Estimated by a model fitted to DFT

| Formula | Space group | System | Method | Remark | Result |
|---|---|---|---|---|---|
| cubic Sc2O3 | - | substitutional Li on the Sc site with Zr occupying one Sc site as its nearest neighbour | ML-predicted HSE06 | - | binding energy (positive if they attract) (Li_Sc(+1) + Zr_Sc(+1) → Li_Sc–Zr_Sc(+2)) -0.02 eV |
| 2H-WSe2 | P63/mmc | In on W's site next to Lu on W's site | ML-estimated HSE06 | shallow levels aren't counted | position of the +1/0 level above the VBM 0.01 eV |
| bixbyite In2O3 | - | complex of Ca in place of one In atom and a Mo atom occupying an In site | ML-HSE06 | shallow levels aren't counted | +2/+1 level, VBM-referenced 2.02 eV |
| wurtzite ZnO | - | substitutional Cu on the Zn sublattice paired with a N atom at an interstitial site | ML-estimated HSE06 | shallow levels aren't counted | charge transition level (+2/+1) below the conduction band minimum 1.96 eV |
| β-Ga2O3 | - | Li_Ga substitutional defect paired with the W_Ga substitutional defect at nearest-neighbour distance | ML-HSE06 | - | defect-pair binding energy for Li_Ga(-2) + W_Ga(+3) → Li_Ga–W_Ga(+1) 2.78 eV |
| α-Al2O3 | - | Nb_Al substitutional defect paired with C substituting for O at nearest-neighbour distance | surrogate HSE06 | - | fixed-charge binding energy for C_O(+4) + Nb_Al(+2) → C_O–Nb_Al(+6) -2.23 eV |
| MgO | Fm-3m | single In atom replacing Mg with Na occupying one Mg site as its nearest neighbour | ML-estimated HSE06 | - | binding energy at E_F = the valence band's top 0.1 eV |
| anatase TiO2 | - | Cl on O's site next to Y on Ti's site | ML-HSE06 | - | stabilization energy of the pair in Cl_O(+3) + Y_Ti(-1) → Cl_O–Y_Ti(+2) 0.33 eV |
| monoclinic HfO2 | - | nearest-neighbour pair of Re on the Hf sublattice and the C_O substitutional defect | ML-estimated HSE06 | shallow levels aren't counted | E(+6/+5) − E_VBM 1.67 eV |
| Ta | Im-3m | F substituting Ta and migrating via a Ta vacancy, bcc | surrogate r2SCAN | - | long-range migration barrier 1.12 eV |
| 2H-WS2 | - | sulfur atom at an interstitial site beside iodine in place of one sulfur atom | surrogate HSE06 | - | binding energy of the 0 complex 0.35 eV |
| zinc-blende GaAs | - | iodine atom occupying an arsenic site paired with a Mn_Ga substitution | ML-estimated HSE06 | - | charge-neutral pair binding energy 1.86 eV |
| CuAu-I ordered InGaAs2 | P-4m2 | Ag on In's site next to C on As's site, an ordered alloy | estimated HSE06 | - | binding energy at E_F = mid-gap -0.35 eV |
| ZB InP | - | F_P-V_In complex | ML-predicted HSE06 | shallow levels aren't counted | transition level above valence band (0/-1) 0.65 eV |
| wurtzite GaN | P63mc | Be atom at an interstitial site next to an extra, interstitial Mn atom | ML-predicted HSE06 | - | binding energy when E_F lies at the valence band's top -2 eV |
| α-quartz SiO2 | P3221 | P replacing a Si atom paired with a Li_i interstitial | ML-HSE06 | - | complex binding energy for total charge +2 -1.33 eV |
| SnO | P4/nmm | interstitial Fe atom in charge state 0, tetragonal | ML-predicted HSE06 | - | migration energy 0.67 eV |
| bulk 2H-MoS2 | - | Y replacing a Mo atom beside an In atom occupying a Mo site | ML-predicted HSE06 | - | binding energy (attraction positive) for In_Mo(-1) + Y_Mo(-1) → In_Mo–Y_Mo(-2) -0.23 eV |
| 4H-SiC | - | B_C-Be_i complex | ML-predicted HSE06 | - | energy released by the reaction B_C(-1) + Be_i(+2) → B_C–Be_i(+1) 2.05 eV |
| NiSi2 | Fm-3m | Ga on the Ni site paired with a Ni vacancy, fluorite-type | ML-r2SCAN | - | migration barrier 3.48 eV |
| silicon | - | Ni_i-O_i pair | surrogate HSE06 | - | fixed-charge binding energy (q = 0) 0.36 eV |
| diamond | - | nearest-neighbor pair of bismuth in place of one carbon atom and arsenic in place of one carbon atom | ML-estimated HSE06 | - | binding energy (positive if they attract) (between neutral defects) 1.77 eV |
| orthorhombic Si2N2O | - | C_Si-Te_O complex | ML-HSE06 | - | defect-pair binding energy for C_Si(+1) + Te_O(+1) → C_Si–Te_O(+2) 2.38 eV |
| beta-Si3N4 | - | one Ga atom in place of a host N atom directly beside the N monovacancy | ML-HSE06 | shallow levels aren't counted | transition level for +2/+1 relative to the VBM 1.26 eV |